- RbBa2W2ReO12 [P-31m]: ML-r²SCAN rigidity modulus 19.6 GPa